tetragonal MnF2 (110) covered by trigonal SrMg2Sb2 (0001); ML-r²SCAN+rVV10 with HSE06 band edges; valence band offset Ev(SrMg2Sb2) − Ev(MnF2): 2.85 eV
CNGS (Ca3Ga3NbSi2O14); ML-r2SCAN meta-GGA; effective hole mass: 6.2 mₑ
ZnHf(BO3)2 (R-3); ML-r2SCAN meta-GGA; effective hole mass: 1.71 mₑ
AuSb2 deposited on GaN (0001); ML-r²SCAN with HSE06 band edges (remark: this method failed a lab check); n-type barrier height: 0.71 eV
Bi7Nb3O18 (No. 1), Cr-for-Nb substitution; ML-r²SCAN with HSE06 band edges (remark: further charges may be stable); (0/+1) charge transition level above the VBM: 0.96 eV
K4V2O7 (P-3m1), (0001) surface, from the bulk band edges; ML-r2SCAN meta-GGA; E_vac − E_VBM: 5.48 eV
Hg(TaF6)Cl (No. 5); ML-r2SCAN meta-GGA; electron effective mass m*: 0.88 mₑ
BaZrxGe1−xO3 (x = 0.25)/KTaO3 heterostructure, pseudomorphic on SrTiO3(001); an ML model of a dielectric-dependent hybrid+SOC (remark: this method failed a lab check); conduction band offset Ec(KTaO3) − Ec(BaZr0.25Ge0.75O3): -0.44 eV
BaPbSeIF (No. 129); ML-HSE06 hybrid DFT; predicted band gap Eg: 1.91 eV
Cu2MgSiSeS3 (No. 31); ML-r2SCAN meta-GGA; predicted band gap Eg: 1.96 eV
Sc3RhAl3Ge2 (No. 189); ML-r2SCAN meta-GGA; ħω_p: 2.79 eV
Sb (R-3m), dilute W solute; ML-r²SCAN+rVV10; solution energy relative to the elemental solute: 3.23 eV